Estimated by a model fitted to DFT

rhombohedral KSmS₂(0001)/β-Zr₂N₂S(0001) interface; ML-r²SCAN+rVV10; work of separation: 0.29 J/m²
antifluorite Rh₂P(110)/cubic MgPd(111) interface; ML-r²SCAN+rVV10; work of separation: 2.96 J/m²